Output of a DFT surrogate for known or invented materials:

Compound  Space group  Functional  Estimated volume deformation potential of the minimum direct band gap [eV]
Ga2GeNi3O7  P63mc, No. 186  ML-r2SCAN+U  -2.37